Predictions of a model fitted to DFT for real and hypothetical materials (not calculations)

[ML-r2SCAN] Nb6W5Mn (Immm): resistivity times mean free path along worst axis = 14 ×10⁻¹⁶ Ω m²
[ML-r²SCAN+rVV10] ordered InTe0.5Se0.5 (I4_1/amd, #141): resistivity times mean free path along worst axis = 17 ×10⁻¹⁶ Ω m²
[ML-r2SCAN] WCr5Ir6 (P2/m, #10): resistivity times mean free path along worst axis = 16 ×10⁻¹⁶ Ω m²
[ML-r2SCAN] Ti10Si3C3 (P-62m, #189): resistivity times mean free path along worst axis = 31 ×10⁻¹⁶ Ω m²
[ML-r2SCAN] Ca4Mg8Ag3Ir3 (C2/c): resistivity times mean free path along worst axis = 28 ×10⁻¹⁶ Ω m²
[ML-r2SCAN] Ta3TeP3S2 (Cmcm, #63): resistivity times mean free path along worst axis = 147 ×10⁻¹⁶ Ω m²
[ML-r2SCAN] Ge2IrRe (P4/mmm, #123): resistivity times mean free path along worst axis = 16 ×10⁻¹⁶ Ω m²
[ML-r2SCAN] Hf3Sb4Zn2 (C2/m, #12): resistivity times mean free path along worst axis = 47 ×10⁻¹⁶ Ω m²
[ML-r2SCAN] Sr2MgPt3Ta4 (P-4m2, #115): resistivity times mean free path along worst axis = 54 ×10⁻¹⁶ Ω m²
[ML-r2SCAN] CaPdSn5 (P4/mmm, #123): resistivity times mean free path along worst axis = 16 ×10⁻¹⁶ Ω m²
[ML-r2SCAN] MgCoIn (C2/m, #12): resistivity times mean free path along worst axis = 43 ×10⁻¹⁶ Ω m²
[ML-r2SCAN] ScHfRuGa (P4mm, #99): resistivity times mean free path along worst axis = 32 ×10⁻¹⁶ Ω m²